Surrogate-model predictions for possibly hypothetical materials:

an ML model of a learned potential run on a-Ge–Si–Sb (16 at.% Ge, 61 at.% Si and 23 at.% Sb) finished: density = 4.4 g/cm^3
ML-r²SCAN run on NiPt4Cu3 (I4/mmm) finished: estimated band gap = 0.0 eV
ML-r²SCAN run on Y2Nb2Al9V2Fe9 (P1), (203) surface finished: r2SCAN-calculated oxygen adsorption energy ΔE_O = -2.5 eV
an ML model of a dielectric-dependent hybrid with spin–orbit coupling run on β-Al0.25In0.25Ga1.5O3/β-(AlxGa1−x)2O3 (x = 0.375) interface, (001) orientation, at the in-plane lattice constant of β-Al0.75In0.25GaO3 (remark: this method failed a lab check) finished: valence band offset of the first layer with respect to the second layer = 0.1 eV
ML-r²SCAN run on La2Co14Cu3 (R-3m), (11-23) surface finished: surface energy γ = 1.8 J/m^2
ML-r²SCAN run on crystalline HfNbN2 on top of amorphous ZrO2 (remark: a learned potential made the glass; this method failed a lab check) finished: gate electrode EWF = 3.8 eV
ML-r²SCAN run on Co6Ge2Se3O8 (P21/c) finished: m_e* = 3 m0
ML-r²SCAN+rVV10 run on single-layer ZrSe3/HfN (100) interface finished: work of separation without relaxation = 2.8 J/m^2
ML-r²SCAN run on CsBaBiTeSe6 (P2/c) finished: ΔH_f = -0.9 eV per atom
ML-r²SCAN run on Sc3MgNbP5 (P63mc) finished: elastic shear modulus = 65 GPa
ML-r²SCAN+rVV10 with HSE06 band edges run on Ni (111) on orthorhombic perovskite-structured LaGaO3 (010) finished: Φ_Bn = 2.9 eV
ML-r²SCAN run on Ba4NiSn18 (I4/mmm), neutral Ni-site vacancy (VNi), at the Ni-rich extreme finished: ΔE_f = 0.9 eV
ML-r²SCAN+rVV10 run on Be2PtI2Cl6 (P2), (010) surface finished: surface energy γ = 0.1 J/m^2
ML-r²SCAN run on ScMnS3 (Cc) finished: hole effective mass m_p* = 2.0 m0
ML-r²SCAN run on LaBi2O4F (P4/mmm) finished: m_e* = 0.3 m0
ML-r²SCAN run on HfSi2 on a ZnSe (001) substrate finished: specific interfacial energy = -0.1 J/m^2